La₂(CN₂)₃ (C2/m); ML-HSE06; electronic permittivity: 3.96
LaCuO2 (R-3m); ML-r2SCAN; electronic permittivity by r2SCAN: 4.57
KCa₂NpO₆ (R3); ML-r2SCAN and HSE06; electronic permittivity: 3.45
Rb₂IrO₃ (P2₁/c); ML-r2SCAN; electronic permittivity: 4.07
LiAuI₄ (P2₁/c); ML-HSE06; electronic permittivity: 7.03
Ba₄H₅(NH)(NH₂) (C2/m); ML-r2SCAN; electronic permittivity by r2SCAN: 3.95
Rb₃P₁₂H₇Os₃Ru (P1̄); ML-r2SCAN; electronic permittivity: 7.56
CF₂ (Pnma); ML-r2SCAN; electronic permittivity by r2SCAN: 2.04
Cd₂InBGe₂N₆ (Pna2₁); ML-r2SCAN; electronic permittivity by r2SCAN: 5.94
Sr₄Mg₃CdS₈ (Pnma); ML-HSE06; electronic permittivity: 4.60
Sr4Mn2CrWO12 (P-1); ML-r2SCAN+U and HSE06; electronic permittivity: 5.79
Sr₆As₃N (R3̄); ML-HSE06; electronic permittivity: 6.13